Estimated by a model fitted to DFT

[surrogate r2SCAN+rVV10] PtCoO2 (0001) deposited on ScB2 (11-20): work per unit area to separate the interface into two free surfaces = 6.3 J/m^2
[surrogate r2SCAN+rVV10] Ni2B (211) deposited on PdGa (110): work per unit area to separate the interface into two free surfaces = 3.13 J/m^2
[surrogate r2SCAN+rVV10] V3Si (100) deposited on LuN (100) (remark: this method failed a lab check: work of separation): work per unit area to separate the interface into two free surfaces = 2.59 J/m^2
[surrogate r2SCAN+rVV10] LiH (100) deposited on CuScO2 (11-20): work per unit area to separate the interface into two free surfaces = 0.86 J/m^2